Machine-learning estimates, not calculations

crystal  system  method  binding energy of the pair in charge state 0 [eV]
c-Si  As_Si-B_Si complex  estimated HSE06  0.37